# Estimates from a network trained on simulations for materials that may not exist (not first-principles results)

Calculations on a-In0.48Zn0.38Bi0.14O1.31 with ML-r2SCAN+rVV10 (remark: a learned potential made the glass) yield a Young's modulus of 87 GPa.
Calculations on a-Ta0.52Hf0.22Ti0.15Nb0.11O2.315 with ML-r2SCAN+rVV10 (remark: a learned potential made the glass) yield a density of 7.1 g/cm3.
With ML-GGA-PBEsol, we obtain for tetragonal Ta8N in I4/mmm a ρ(300 K) of 25 micro-ohm cm.
Calculations on a gold(111) coating on Al2SiO5(001) with ML-r2SCAN+rVV10 with HSE06 band edges yield a Schottky barrier height for electrons of 4.2 eV.
Calculations on the InxGa1−xAs (x = 0.4375)–AlAs1−xSbx (x = 0.75) heterointerface (substrate: In0.375Al0.625As(001)) with ML-HSE06+SOC (remark: this method failed a lab check) yield a conduction band offset E_c(second layer) − E_c(first layer) of 0.7 eV.
Calculations on tetragonal La3CSb in P4/mbm with ML-r²SCAN (remark: without LO-TO splitting) yield a maximum zone-center phonon frequency (no LO-TO splitting) of 371 cm^-1.
With ML-r2SCAN+rVV10, we obtain for a La3TaO7(110)/cubic carbon(110) junction, coincidence cell 4 (remark: this method failed a lab check) an ideal work of separation (W_sep) of 1.4 J m⁻².
Calculations on the orthorhombic C10H10O4(100) surface in Pnnm (from the bulk band edges) with ML-r²SCAN yield a VBM depth below vacuum of 5.9 eV.
With ML-r²SCAN, we obtain for monoclinic Sr2UO5 in P21/c a hole mass of 6 m₀.
Calculations on orthorhombic LiCu5Al6Te12 in P2221 with ML-r2SCANh (remark: without LO-TO splitting) yield a maximum zone-center phonon frequency (no LO-TO splitting) of 382 cm^-1.
With ML-r²SCAN, we obtain for tetragonal Y3AlVGe4 in P4/m a shear modulus μ of 64 GPa.
With ML-r2SCAN+rVV10 with HSE06 band edges, we obtain for substitutional antimony on the tellurium site (Sb_Te) in orthorhombic Cd2ZnTe2Se in Cmc21 (Δμ at the growth limit of lowest defect ΔH_f) (remark: further charges may be stable) a defect formation enthalpy with the Fermi energy at midgap of 0.7 eV.
Calculations on BaYLi2O5 in P4/mmm with ML-r²SCAN yield an ω_p of 2.1 eV.
Calculations on tetragonal BaBi3 in P4/nmm with ML-r2SCAN+rVV10 yield a shear modulus μ of 14 GPa.
Calculations on the RhSn2/InAlP2(110) interface with ML-r²SCAN yield a specific interfacial energy of 0.8 J m⁻².
Calculations on Nb on Ti's site in BaTi5O11 in P21/c (in the growth that favours it most) with ML-r2SCAN with HSE06 band edges (remark: further charges may be stable) yield a defect formation enthalpy with the Fermi energy at midgap of -0.8 eV.
Calculations on C3H10Cl2N2O4 in P-1 with ML-r2SCAN+rVV10 yield a hole mass of 10 m₀.
Calculations on the tetragonal Pd3FeSe4(121) surface in P42/m (from the bulk band edges) with ML-HSE yield a VBM depth below vacuum of 6.0 eV.
With ML-r²SCAN, we obtain for the BaSi6/silicon(111) interface, with interfacial B a specific interfacial energy of 0.3 J m⁻².
Calculations on the hexagonal Y4CuAu3Si4(10-11) surface in P63/mmc with ML-r²SCAN yield a specific surface energy of 1.4 J m⁻².
With ML-r2SCAN+rVV10 with HSE06 band edges, we obtain for a sulfur-on-barium antisite (S_Ba) in triclinic Ba2MgS3 in P-1 (Δμ at the growth limit of lowest defect ΔH_f) (remark: further charges may be stable) a defect formation enthalpy with the Fermi energy at midgap of 1.5 eV.
Calculations on tetragonal Ta2VW in P4/mmm with ML-r²SCAN yield an ω_p of 4.3 eV.
Calculations on monoclinic Nb2NiH6 in P21/m with ML-r²SCAN yield a bulk elastic modulus of 158 GPa.
With ML-r²SCAN, we obtain for crystalline MoNbC2 on amorphous SiO2 (remark: a learned potential made the glass; this method failed a lab check) an EWF of 4.2 eV.